Estimates, from a fitted model

Columns: ML-estimated thermal conductivity [W/m·K]; ML-estimated modulus of compression [GPa]; ML-estimated melting point [K]; ML-estimated Debye temperature [K]; ML-estimated Young's modulus [GPa]
Tl₆Br₄O 0.341, 18, 629, 100, 19.2
BSe (boron monoselenide) 80, 41, 1281, 341, 86
tetragonal LaGe₂Rh₂ [I4/mmm, no. 139] 18.2, 110, 1892, 316, 167
Li₂ZrSeO₆ 3.56, 120, 1393, 585, 192
Ag0.53Sb0.47 20.1, 58, 695, 170, 47.6
Cs₁.₉₄Rb₀.₀₆S₅ 0.66, 12, 618, 143, 14.8
Y₂Ga₂In₂O₉ 6.2, 170, 2135, 488, 190
Sb₀.₉₈Bi₀.₀₂ 14.8, 40, 817, 203, 58
NdSbS₂Br₂ 0.65, 31, 946, 187, 37.7
Al₂Sn₃Se₃ 6.6, 37, 1042, 210, 45.4
HYF4 4.23, 72, 818, 398, 79
Sb₂MoS₆ 2.00, 29, 935, 223, 43.2
CsTlI₂ 0.372, 11, 737, 94.0, 15.4
RbAg₅Te₃ 0.193, 35, 1039, 136, 29.9
AlGa₇Sb₈ 12.0, 57, 957, 273, 80
LiY₀.₈Lu₀.₂F₄ 4.51, 80, 1109, 409, 92